Estimated by a model fitted to DFT

1. quartz-type GeO<sub>2</sub>, interstitial H atom complexed with Ga on the Ge site: estimated HSE06 (remark: shallow levels aren't counted) transition level ε(+/0) measured from the VBM 0.49 eV
2. cubic Sc<sub>2</sub>O<sub>3</sub> in Ia-3, cubic, Ta on the Sc site complexed with Al on the Sc site: ML-estimated HSE06 pairing energy (neutral pair from neutral constituents, positive means attraction) 0.16 eV
3. TiO<sub>2</sub> in P4<sub>2</sub>/mnm, tetragonal, interstitial Se (Se<sub>i</sub>) diffusion, rutile, q = +2: ML-predicted r2SCAN migration barrier 1.05 eV
4. Ga<sub>2</sub>O<sub>3</sub> in C2/m, monoclinic, diffusion of O-site I via O vacancies, β-phase, q = -1: ML-estimated r2SCAN migration barrier 4.06 eV
5. monoclinic HfO2 in P21/c, Ag on Hf's site next to Ti on Hf's site: ML-predicted HSE06 pairing energy (Ag<sub>Hf</sub>[2-] + Ti<sub>Hf</sub>[0] → (Ag<sub>Hf</sub>-Ti<sub>Hf</sub>)[2-], positive means attraction) 0.41 eV
6. rhombohedral AlLaO<sub>3</sub>, P on the O site complexed with B on the La site: ML-HSE06 (remark: shallow levels aren't counted) transition level ε(-/3-) measured down from the CBM 0.61 eV
7. zinc-blende InP in F-43m, cubic, interstitial Cl atom complexed with Ga on the P site: ML-estimated HSE06 pairing energy (Ga<sub>P</sub>[0] + Cl<sub>i</sub>[+] → (Ga<sub>P</sub>-Cl<sub>i</sub>)[+], positive means attraction) 0.8 eV
8. 4H-SiC, interstitial N atom complexed with O on the Si site: ML-predicted HSE06 pairing energy (neutral pair from neutral constituents, positive means attraction) 2.88 eV